Estimates, from a fitted model

For each compound: ML-estimated bandgap [eV]; ML-estimated Debye temperature [K]
Ag0.1Na0.9Br | 5.16, 200
SmPSe2O8 | 5.21, 340
B2H5PbSN6I | 2.63, 210
In0.05Zn0.95S | 3.47, 330
KGaGeS4 | 3.32, 230
AgGa0.1In0.9Te2 | 1.02, 160
Ba2YMoO6 | 1.10, 450
Mg2.95Cd0.05AsSe2 | 2.69, 330